# Neural-network predictions for possibly hypothetical materials (not first-principles results)

At the ML-r2SCAN+rVV10 with HSE06 band edges level, LaYO₃(100) [Pnma] with a LuS(100) [Fm3̄m] overlayer (remark: this method failed a lab check) shows a Schottky barrier height for electrons of 1.70 eV.
According to ML-r2SCAN+rVV10 with HSE06 band edges, TiP₂S₆(110) [Fdd2] with a ScB₂(112̄0) [P6/mmm] overlayer (remark: this method failed a lab check) has a Schottky barrier height for electrons of 0.49 eV.
According to ML-r2SCAN+rVV10 with HSE06 band edges, SrCN₂(011̄2) [R3̄m] with an Ag(110) [Fm3̄m] overlayer, fit 2 (remark: this method failed a lab check) has a Schottky barrier height for electrons of 2.23 eV.
At the ML-r2SCAN+rVV10 with HSE06 band edges level, InSe(0001) [P6̄m2] with a Ta₂B(001) [I4/mcm] overlayer (remark: this method failed a lab check) shows a Schottky barrier height for electrons of 0.58 eV.
At the ML-r2SCAN+rVV10 with HSE06 band edges level, Pmmn TaNi3(010) on Fm-3m Cs2ZrCl6(110) (remark: this method failed a lab check) shows a Schottky barrier height for electrons of 0.67 eV.
At the ML-r2SCAN+rVV10 with HSE06 band edges level, NbO₂(100) [I4₁/a] with a CrSb(101̄1) [P6₃/mmc] overlayer (remark: this method failed a lab check) shows a Schottky barrier height for electrons of 0.45 eV.
At the ML-r2SCAN+rVV10 with HSE06 band edges level, Ta₃N₅(001) [Cmcm] with an YB₆(111) [Pm3̄m] overlayer (remark: this method failed a lab check) shows a Schottky barrier height for electrons of 0.17 eV.
According to ML-r2SCAN+rVV10 with HSE06 band edges, K₂PtS₂(011) [Immm] with a ZrAl₃(001) [I4/mmm] overlayer (remark: this method failed a lab check) has a Schottky barrier height for electrons of 0.51 eV.
At the ML-r2SCAN+rVV10 with HSE06 band edges level, SrY₂O₄(001) [Pnma] with an Ir(110) [Fm3̄m] overlayer (remark: this method failed a lab check) shows a Schottky barrier height for electrons of 2.42 eV.
At the ML-r2SCAN+rVV10 with HSE06 band edges level, Ba₃V₂O₈(0001) [R3̄m] with a TiRu(100) [Pm3̄m] overlayer (remark: this method failed a lab check) shows a Schottky barrier height for electrons of 0.44 eV.
At the ML-r2SCAN+rVV10 with HSE06 band edges level, RbH(100) [Fm3̄m] with a Ca(100) [Fm3̄m] overlayer (remark: this method failed a lab check) shows a Schottky barrier height for electrons of 0.28 eV.
At the ML-r2SCAN+rVV10 with HSE06 band edges level, P6/mmm LaCu2(10-10) on F-43m GaAs(100) (remark: this method failed a lab check) shows a Schottky barrier height for electrons of 0.79 eV.
At the ML-r2SCAN+rVV10 with HSE06 band edges level, PbTi₃O₇(001) [P2₁/m] with a Mn₃Ga(001) [I4/mmm] overlayer (remark: this method failed a lab check) shows a Schottky barrier height for electrons of 0.68 eV.
According to ML-r2SCAN+rVV10 with HSE06 band edges, PrScO₃(001) [Pnma] with a CoGe₂(110) [Cmce] overlayer (remark: this method failed a lab check; 4f levels left out) has a Schottky barrier height for electrons of 2.77 eV.
At the ML-r2SCAN+rVV10 with HSE06 band edges level, SrZn₂P₂(101̄1) [P3̄m1] with an Al(111) [Fm3̄m] overlayer (remark: this method failed a lab check) shows a Schottky barrier height for electrons of 0.78 eV.
According to ML-r2SCAN+rVV10 with HSE06 band edges, P63/mmc Tm(0001) on P-3m1 BaMg2As2(0001) (remark: this method failed a lab check; 4f levels left out) has a Schottky barrier height for electrons of 0.16 eV.